cubic Hf [Fd-3m], Rh in dilute solid solution
functional: ML-DFT (r2SCAN)
enthalpy of solution from the pure element: -0.63 eV